None of the values below was calculated or measured; each is a machine-learned estimate of what the named method would yield. Some random noise has been added.

The ML-r2SCAN relaxed work of separation for Pt(111) bonded to SiO2(101) (α-cristobalite structure) with F at 3/4 monolayer coverage in between (remark: not checked against measurements) is about 0.1 J/m².
For the relaxed work of separation for Ni(111) bonded to Ti-ended 312 MAX-type Ti3AlC2(0001) with 0.50 ML of P in between (remark: not checked against measurements), the ML-r2SCAN value is 4.31 J/m2.
The ML-r2SCAN+rVV10 data give the relaxed work of separation (impurity left on the energetically preferred surface) for the Ti(0001)/Ga-ended Ti2GaC(0001) (211 MAX structure) junction incorporating P impurities at 5.3e14 cm⁻² (remark: this method has passed no lab check, and failed one on pairs that react) as 2.4 J/m2.
Entry for a single F interstitial as a nearest neighbour of a single Al interstitial in CeO2 (remark: all defects neutral): ML-HSE06 binding energy = 3.23 eV.
Evaluating the pair binding energy for Na at a site normally held by Cd paired with one Be atom in place of a host Cd atom at nearest-neighbour distance in CdTe (F-43m) (remark: all defects neutral) with ML-HSE06 gives about 0.8 eV.
Question: For the TiAl(101)-on-rock salt-type CaO(001) interface carrying 8.8e14 atoms/cm² of C (remark: this method failed a lab check: a work of adhesion's change between two substrates), what is the work of separation after relaxation in ML-r2SCAN+rVV10? Answer: 0.97 J/m2.
With ML-HSE06, the neutral complex binding energy for substitutional Ba on the Ge site and the Sc interstitial in adjacent positions in the SiGe lattice is 2.8 eV.
